Estimates from a network trained on simulations for real and hypothetical materials

Crystal & Symmetry & System & Functional & Remark & Result \\
\hline
amorphous Ga–As–Te–Se (10 at.% Ga, 35 at.% As, 7 at.% Te and 48 at.% Se) & - & - & ML-HSE06 & a learned potential made the glass & predicted bandgap without tail states 1.95 eV \\
Tl$_{2}$Pr$_{2}$CaTe$_{10}$ & P2$_{1}$ & - & ML-DD-r2SCANH with spin-orbit coupling & 4f levels left out & predicted bandgap energy 0.65 eV \\
SiP & Cmc21 & O on P's site & ML-DD-RSH-CAM & further charges may be stable & (0/+) CTL above the VBM 0.66 eV \\
junction between β-Al$_{1.5}$Ga$_{0.5}$O$_{3}$ and β-Al$_{0.75}$In$_{0.25}$GaO$_{3}$ (substrate: β-Ga$_{2}$O$_{3}$($\bar{2}$01)) & - & - & an ML model of a dielectric-dependent hybrid + spin-orbit coupling & this method failed a lab check & hole barrier from β-Al$_{1.5}$Ga$_{0.5}$O$_{3}$ into β-Al$_{0.75}$In$_{0.25}$GaO$_{3}$ -0.42 eV \\
Mn & P4$_{1}$32 & dilute Ge solute & ML-r2SCAN & - & enthalpy of dissolution of the solute from its elemental form -0.59 eV \\
amorphous ZnYBON (33 at.% Zn, 11.5 at.% Y, 7.8 at.% B, 19.1 at.% O and 28.6 at.% N) & - & - & ML-r2SCAN+rVV10 & a learned potential made the glass & formation energy per atom -1.37 eV atom⁻¹ \\
NiIr$_{2}$(001) surface & C2/m & - & ML-r2SCAN & - & workfunction 4.99 eV \\
monoclinic MnPS$_{3}$(001)/orthorhombic antiperovskite Ca$_{3}$AsN(110) interface & - & - & ML-r2SCAN+rVV10 with HSE06 band edges & - & hole barrier from MnPS$_{3}$ into Ca$_{3}$AsN -2.20 eV \\
X1-Tm$_{2}$SiO$_{5}$ & - & - & ML-r2SCANh & without LO-TO splitting & highest phonon wavenumber at q = 0 (without LO–TO splitting) 1040 cm⁻¹ \\
junction between Si$_{0.03125}$Ge$_{0.96875}$ and In$_{0.3125}$Al$_{0.3125}$Ga$_{0.375}$P$_{0.875}$Sb$_{0.125}$ (substrate: GaAs(001)) & - & - & ML-HSE06 + spin-orbit coupling & this method failed a lab check & electron barrier from Si$_{0.03125}$Ge$_{0.96875}$ into In$_{0.3125}$Al$_{0.3125}$Ga$_{0.375}$P$_{0.875}$Sb$_{0.125}$ 0.21 eV \\
CdS(000$\bar{1}$) with a CoSn$_{2}$ overlayer & - & - & ML-r2SCAN with HSE06 band edges & this method failed a lab check & Φ$_{Bn}$ 0.42 eV \\
SrAl(BO3)F2 & P-62c & Sc on Al's site, in the growth that favours it most & ML-r2SCAN with HSE06 band edges & further charges may be stable & energy of defect formation with the Fermi level at the gap centre 0.97 eV \\
amorphous tin zinc tungsten oxide (Zn/(Sn+Zn+W) = 0.13, W/(Sn+Zn+W) = 0.07) & - & - & ML-r2SCAN & a learned potential made the glass & zero-frequency dielectric constant 14.9 \\
largely disordered CrPb on amorphous HfSiO4 & - & - & ML-r2SCAN & a learned potential made the glass; this method failed a lab check & EWF 4.28 eV \\
CrPt3 on β-Ga2O3(100) & - & - & ML-r2SCAN & - & interfacial energy γ 2.10 J/m² \\
amorphous Si–As–Se (34 at.% Si, 27 at.% As and 39 at.% Se) & - & - & ML-r2SCAN+rVV10 & a learned potential made the glass & elastic modulus 23.9 GPa \\